Surrogate-model predictions

{"formula": "ScAl3 (110)/IrF3 (10-14) interface", "xc": "estimated r²SCAN+rVV10", "remark": "this method failed a lab check: work of separation", "work of separation [J/m²]": 4.25}
{"formula": "Ti3Al (0001)/Pd2B (101) interface", "xc": "estimated r²SCAN+rVV10", "work of separation [J/m²]": 4.4}